Machine-learning estimates for real and hypothetical materials:

Calculations on InYBa$_2$O$_5$ (Cmc2$_1$) with ML-r2SCAN+rVV10 yield a hole effective mass along the c axis of 4.5 m0.